Approximate values from a learned model.

## a-SiO2/a-HfO2 heterostructure with a ternary oxide interlayer of 75 cation% P and 25 cation% Pa
ML-r²SCAN results
remark: a learned potential made the glass; this method failed a lab check; the HfO2 is largely crystalline
shift in threshold voltage: -0.555 V